Estimates for ideal, clean interfaces

When an Ir(001)/cubic perovskite-type KMgF3(110) stack is calculated with estimated r2SCAN+rVV10 (remark: this method failed a lab check: a work of adhesion's change between two substrates), the work of separation W_sep is 0.71 J m⁻².
We ran estimated r2SCAN+rVV10 on Nb3Si2(100) (P4/mbm) covered by LaZn(110) (Pm-3m) and found that its work of separation W_sep is 2.85 J m⁻².
We ran estimated r2SCAN+rVV10 on Nb(110) (Im-3m) covered by Cd(0001) (P63/mmc) and found that its work of separation W_sep is 2.55 J m⁻².
When MgSc2S4(110) (Fd-3m) covered by Ni3Se2(01-12) (R32) is calculated with estimated r2SCAN+rVV10 (remark: this method failed a lab check: work of separation), the work of separation W_sep is 1.03 J m⁻².
When an Os(0001)/TiSi-terminated Mn5Si3-type Ti5Si3(0001) stack is calculated with estimated r2SCAN+rVV10 (remark: this method has passed no lab check, and failed one on pairs that react), the work of separation W_sep is 5.28 J m⁻².
When CoAl(100) (Pm-3m) covered by Ta2Si(101) (I4/mcm) is calculated with estimated r2SCAN+rVV10, the work of separation W_sep is 5.46 J m⁻².
We ran estimated r2SCAN+rVV10 on an Ir(111)/Al-terminated aluminium diboride-type AlB2(0001) stack (remark: this method has passed no lab check, and failed one on pairs that react) and found that its work of separation W_sep is 5.09 J m⁻².
When Fm-3m Ir(110) on P-3m1 Mg3Sb2(10-11) is calculated with estimated r2SCAN+rVV10 (remark: this method failed a lab check: work of separation), the work of separation W_sep is 2.99 J m⁻².
When Zr3Si(110) (P42/n) covered by W(110) (Im-3m) is calculated with estimated r2SCAN+rVV10, the work of separation W_sep is 4.61 J m⁻².
When YbIn(100) (Pm-3m) covered by Pt2Si(100) (I4/mmm) is calculated with estimated r2SCAN+rVV10, the work of separation W_sep is 3.07 J m⁻².
When P213 PdGa(100) on C2/c BiVO4(010) is calculated with estimated r2SCAN+rVV10 (remark: this method failed a lab check: work of separation), the work of separation W_sep is 1.07 J m⁻².
We ran estimated r2SCAN+rVV10 on NbN(10-11) (P-6m2) covered by NiSb(10-11) (P63/mmc) and found that its work of separation W_sep is 3.23 J m⁻².